Estimates, from a fitted model

For each compound: ML-estimated highest optical phonon frequency [cm^-1]; ML-estimated thermal conductivity κ [W/m·K]
Rb2KIn0.99Ce0.01F6 (Fm-3m) = 502 1.6
rubidium tetrachloropalladate(II) (Rb₂PdCl₄) = 328 1.1
Fe₂PbSe₂O₈ = 855 2.0
MnNiN₂ = 672 19
Al₂S₅W = 515 5.0
dilithium disulfide (Li₂S₂) = 518 2.5
SrBi₂ = 118 11
triclinic CuPt₂F₁₂ (P1̄, No. 2) = 656 2.2